- junction between Hg₀.₂₅Zn₀.₇₅S₀.₀₆₂₅Te₀.₉₃₇₅ and Al₀.₇₅In₀.₂₅P on a (001) GaP substrate: ML-HSE06 with spin–orbit coupling (remark: this method failed a lab check) band offset CBM(In₀.₂₅Al₀.₇₅P) − CBM(Hg₀.₂₅Zn₀.₇₅S₀.₀₆₂₅Te₀.₉₃₇₅) -0.1 eV